Estimates for ideal, clean interfaces

Within ML-predicted r2SCAN+rVV10, the YVO4(110)–Sb(0001) interface (remark: this method failed a lab check: a work of adhesion's change between two substrates) is found to have an interface separation energy of 0.3 J/m2.
Within ML-predicted r2SCAN+rVV10, Fd-3m YNi2(100) on Pm-3m LaSn3(100) is found to have a work of separation per unit area of 2.8 J/m2.
Within ML-predicted r2SCAN+rVV10, β-Li3Sb(110) covered by hexagonal Nb3Te4(10-10) (remark: this method failed a lab check: work of separation) is found to have a work of separation per unit area of 0.8 J/m2.
rhombohedral Bi(01-12) covered by hexagonal MnBi(10-10) was studied in ML-predicted r2SCAN+rVV10, where its work of separation per unit area equals 0.8 J/m2.
Within ML-predicted r2SCAN+rVV10, tetragonal AgGaSe2(103) covered by H-phase Ti2AlN(0001) (remark: this method failed a lab check: work of separation) is found to have a work of separation per unit area of 3.2 J/m2.
Within ML-predicted r2SCAN+rVV10, cubic K2O(110) covered by hexagonal TaB2(10-12) (remark: this method failed a lab check: work of separation) is found to have a work of separation per unit area of 2.1 J/m2.
Within ML-predicted r2SCAN+rVV10, cubic PtP2(100) covered by cubic SrTiO3(100) is found to have a work of separation per unit area of 1.2 J/m2.
tetragonal SrCu2O2(100) covered by MgCu2-type NdPt2(111) was studied in ML-predicted r2SCAN+rVV10 (remark: this method failed a lab check: work of separation), where its work of separation per unit area equals 2.2 J/m2.